Compound; Space group; Case; Theory; Remark; Result
Ca2La2NiSe2O12; R-3; -; ML-r2SCAN+U and HSE06; -; static k value 19.3
Cr8Se3S9; P42/n; -; ML-r2SCAN+rVV10; -; enthalpy of formation -0.95 eV per atom
La2AgIn8; P4/mmm; (111)-oriented surface; an ML model of the study of adsorption in HSE06+D4 (starting from r2SCAN's structures); -; OH adsorption energy (HSE06+D4) -1.03 eV
Sr2ThGe4O12; P-1; (110)-oriented surface; ML-r²SCAN; -; E_surf 0.83 J/m^2
Lu3NbO7; C2221; -; ML-r²SCAN; -; average lattice thermal conductivity κL at 300 K without isotope scattering (Boltzmann transport equation, r2SCAN) 2.15 W/m·K
amorphous Ge31S69; -; -; ML-r2SCAN+D3; a learned potential made the glass; predicted electronic band gap ignoring tail states 2.39 eV
cesium bromide (110) grown on copper gallium diselenide (101); -; -; ML-r2SCAN+rVV10 with HSE06 band edges; -; VBO (film relative to the substrate) -1.93 eV
a-Ti0.8Zn0.2O1.8 on top of 4H-SiC; -; -; ML-r2SCAN with hybrid band edges; "a learned potential made the glass; this method failed a lab check"; CBO (insulator relative to the semiconductor) -0.29 eV